formula; symmetry; system; functional; remark; result
amorphous Ta80Be20 oxynitride with 32% N; -; -; ML-HSE06 hybrid DFT; a learned potential made the glass; estimated electronic band gap taking tail states into account 3.27 eV
I4/mmm WSi2(001) on P212121 BeO2H2(001), fit 3; -; -; ML-r2SCAN+rVV10 with HSE06 band edges; this method failed a lab check; Schottky barrier to the conduction band 2.07 eV
CuPd(110) on La2O3(0001) (A-type sesquioxide structure); -; -; ML-r2SCAN+rVV10 with HSE06 band edges; -; Schottky barrier to the conduction band 2.67 eV
a-Si0.51Al0.43Sc0.06O1.029N0.484; -; -; an ML model of a learned potential; -; density 2.82 g/cm³
K0.5Ag0.5SbO3/SrHf0.75Ti0.25O3 on SrHf0.5Ge0.5O3(001); -; -; an ML model of a dielectric-dependent hybrid with spin–orbit coupling; this method failed a lab check; ΔEv (K0.5Ag0.5SbO3 relative to SrHf0.75Ti0.25O3) 0.64 eV
Sr3YSiSb2Pt3; P4mm; -; ML-r2SCAN+rVV10; -; bulk modulus B0 69 GPa
Al4Cu2Ir; Cmmm; -; ML-r2SCAN meta-GGA; -; bare plasma frequency ωpl 5.16 eV
CaTeIn4; Cmcm; (001) surface; ML-r2SCAN meta-GGA; -; surface energy γ 0.41 J/m²
GaPd6Ba2P; R-3m; neutral Ba vacancy, under barium-rich conditions; ML-r2SCAN meta-GGA; -; E_f 3.71 eV
SnPbI4; P1; -; ML-r2SCAN meta-GGA; -; shear modulus of elasticity 4.30 GPa
CaS2Sn2P2; C2/c; native S interstitial; ML-HSE06 hybrid DFT; further charges may be stable; (-/0) level relative to the valence band maximum 1.34 eV
Sb(0001) on Al2O3(11−20) (corundum structure); -; -; ML-r2SCAN+rVV10 with HSE06 band edges; -; Schottky barrier to the conduction band 3.26 eV
amorphous S35Se65; -; -; an ML model of a learned potential; -; density 3.38 g/cm³
tetragonal lanthanum oxybromide (001) on cubic copper niobium selenide (100); -; -; ML-r2SCAN+rVV10; this method failed a lab check; interface separation energy 0.53 J/m²
I-43d Th3Sb4(110) on F-43m BP(110); -; -; ML-r2SCAN+rVV10 with HSE06 band edges; -; ΔEv (Th3Sb4 relative to BP) 0.47 eV
Sr2Ca2Ni3Ge4Rh3; P-3m1; -; ML-r2SCAN meta-GGA; -; estimated band gap 0.00 eV
HfZrMoPt; F-43m; (110) surface; ML-r2SCAN meta-GGA; -; work function φ 4.22 eV
strontium hafnate–KNbxSb1−xO3 (x = 0.25) heterointerface, pseudomorphic on Ba0.5Pb0.5SnO3(001); -; -; an ML model of a dielectric-dependent hybrid with spin–orbit coupling; this method failed a lab check; ΔEv (SrHfO3 relative to KNb0.25Sb0.75O3) -0.21 eV
a-Ni30Te20H50 (at.%, mass density 2.309 g cm⁻³); -; -; ML-r2SCAN+rVV10; a learned potential made the glass; energy of formation 0.08 eV atom⁻¹
AgBaGe; P6_3/mmc; -; ML-GW (G₀W₀@HSE06); -; estimated band gap 0.09 eV
Mg(HF)2(AsF6)2; C2/m; -; ML-r2SCAN meta-GGA; -; electron effective mass 0.91 m_0
amorphous Nb12S72Te16; -; -; ML-r2SCAN with HSE06's shift; "a learned potential made the glass; this method failed a lab check"; estimated optical band gap (Tauc) 1.17 eV
tetragonal Nb4O5 (100) contact on orthorhombic SrGd2O4 (100); -; -; ML-r2SCAN+rVV10 with HSE06 band edges; "this method failed a lab check; 4f levels left out"; Schottky barrier to the conduction band 1.77 eV
CrMgLuS4; Imma; -; ML-r2SCAN+rVV10; -; estimated band gap 1.73 eV